A fitted model's guesses for real and hypothetical materials (not calculations):

ZnS–Hg0.125Zn0.875S heterointerface, coherently strained to (001)-oriented MgS by ML-HSE06 with spin–orbit coupling (remark: this method failed a lab check) => conduction band step from ZnS to Hg0.125Zn0.875S -0.38 eV
barium tellurate in C2/c, #15, temperature: 300 by ML-r2SCAN meta-GGA => isotopically pure average lattice thermal conductivity at room temperature (r2SCAN, BTE) 2.70 W/mK